Estimates for ideal, clean interfaces

Q: What does surrogate r²SCAN+rVV10 give for Pmmn TaNi3(010) on Pm-3m Pd3Sn(110)?
A: The work of interfacial separation is 4.3 J/m².

Q: What does surrogate r²SCAN+rVV10 give for tetragonal TaRu(101)/rhombohedral NaTmS2(10-14) (remark: this method failed a lab check: work of separation)?
A: The work of interfacial separation is 1.8 J/m².

Task: estimate the surrogate r²SCAN+rVV10 result for orthorhombic Bi2SiO5(100)/trigonal SrSb2O6(10-12).
Answer: work of interfacial separation 1.8 J/m²

Task: estimate the surrogate r²SCAN+rVV10 result for Hf(0001)/BaF2(110) (remark: this method failed a lab check: a work of adhesion's change between two substrates).
Answer: work of separation (WoS) 0.8 J/m²

Q: What does surrogate r²SCAN+rVV10 give for P-62m TaN(10-10) on Fm-3m SrCl2(110) (remark: this method failed a lab check: work of separation)?
A: The work of interfacial separation is 1 J/m².

Q: What does surrogate r²SCAN+rVV10 give for hexagonal K3Sb(0001)/high-temperature hexagonal BaAl2O4(0001)?
A: The work of interfacial separation is 0.9 J/m².

Task: estimate the surrogate r²SCAN+rVV10 result for cubic AuZn(111)/tetragonal ZnGeP2(110) (remark: this method failed a lab check: work of separation).
Answer: work of interfacial separation 1.6 J/m²

Q: What does surrogate r²SCAN+rVV10 give for cubic SrTiO3(100)/orthorhombic Cs2Se3(010)?
A: The work of interfacial separation is 0.6 J/m².

Task: estimate the surrogate r²SCAN+rVV10 result for P6/mmm NbAu2(10-10) on Fm-3m Rh(111).
Answer: work of interfacial separation 5.4 J/m²

Task: estimate the surrogate r²SCAN+rVV10 result for GdFeO3-type SrRuO3(010)/orthorhombic AgCuS(010) (remark: this method failed a lab check: work of separation).
Answer: work of interfacial separation 1.4 J/m²

Task: estimate the surrogate r²SCAN+rVV10 result for Fd-3m LaMg2(110) on Ia-3 Mg3P2(110) (remark: this method failed a lab check: work of separation).
Answer: work of interfacial separation 1.6 J/m²

Task: estimate the surrogate r²SCAN+rVV10 result for face-centered cubic Pb(111)/rhombohedral Ni3S2(10-11).
Answer: work of interfacial separation 1.2 J/m²